Formula & Symmetry & System & Functional & Remark & Result \\
\hline
BaYCuSe3 & Pm & - & ML-HSE06 with spin-orbit coupling where it matters, over all directions & - & m_e* 0.49 m_e \\
β-Ga2O3/β-AlScSe3 on β-Al0.75Ga1.25O3(001) & - & - & an ML model of a dielectric-dependent hybrid+SOC & this method failed a lab check & valence band offset of β-Ga2O3 with respect to β-AlScSe3 -0.48 eV \\
As2Te2Se & R-3m & As and Te on each other's sites, charge: 0 & ML-r2SCAN+rVV10 & - & formation energy of a close antisite pair 0.68 eV \\
Im-3m V(110) on Pnma YScO3(001), fit 2 & - & - & ML-r2SCAN+rVV10 with HSE06 band edges & this method failed a lab check & electron injection barrier 1.86 eV \\
Pt2Ga3/AlSb (001) & - & - & ML-r2SCAN with HSE06 band edges & this method failed a lab check & electron injection barrier 0.96 eV \\
Bi(0001) on MgSiN2(100) (β-NaFeO2 structure) & - & - & ML-r2SCAN+rVV10 with HSE06 band edges & - & electron injection barrier 3.26 eV \\
LaGe/ZnO (10-10) & - & - & ML-DFT (r2SCAN) & - & interface energy E_int -2.77 J m⁻² \\
LaBi3Se6(10-1) surface & P21/m & - & ML-r2SCAN+rVV10 & - & ionization energy 5.02 eV \\
NaLi2B3C3 & Pnma & - & ML-DFT (r2SCAN) & - & predicted band gap 0.81 eV \\
glassy Co84P13Se3 & - & - & ML-DFT (r2SCAN) & a learned potential made the glass & mass density 8.32 g/cc \\
Pt2Sn3/Si (100) & - & - & ML-DFT (r2SCAN) & - & interface energy E_int 0.52 J m⁻² \\
LiCaNi3P5O17 & P-1 & - & ML-DFT (r2SCAN) & - & compression modulus 94 GPa \\
Si15As11 & P2/m & - & ML-DFT (r2SCAN) & - & ion-clamped dielectric constant (r²SCAN) 8.7 \\
BiTa3S9 & P21/m & Bi_Ta + Ta_Bi antisite pair, charge: 0 & ML-DFT (r2SCAN) & - & formation energy of a close antisite pair 2.35 eV \\
Y8In7SbO24 & P-1 & - & ML-DFT (r2SCAN) & - & m_h* 4.3 m_e \\
CaMoI6 & R-3 & - & ML-r2SCAN+U & - & m_e* 1.46 m_e \\